Machine-learning estimates for real and hypothetical materials (not calculations):

Mg3VIn8Au4N16 in Cm, monoclinic
functional: ML-r2SCAN+rVV10
magnetisation: 0.018 T

Mn4Nb4Mo3Pd7 in P4/mmm, tetragonal
functional: ML-DFT-r2SCAN
magnetisation: 0.014 T

ordered CoI0.5Br1.5 in C2, monoclinic
functional: ML-r2SCAN+U
magnetisation: 0.002 T

Sc2GaCrS6 in R3, rhombohedral
functional: ML-DFT-r2SCAN
magnetisation: 0.161 T

SrMo2O6 in Cm, monoclinic
functional: ML-r2SCAN+U
magnetisation: 0.005 T

Ba4FePa3O12 in Im-3m
functional: ML-DFT-r2SCAN
magnetisation: 0.130 T

Mn2Nb5Cd3Se20 in P6222
functional: ML-r2SCAN+rVV10
magnetisation: 0.068 T

Mg15ReO8Te8 in C2, monoclinic
functional: ML-DFT-r2SCAN
magnetisation: 0.014 T